# ML estimates for materials that may not exist (not calculations)

| Formula | Symmetry | Theory | Plasma frequency along the direction where it is highest [eV] |
|---|---|---|---|
| Mn<sub>3</sub>CdIr<sub>10</sub>Pd<sub>2</sub> | P2/m, no. 10 | ML-r2SCAN | 4.3 |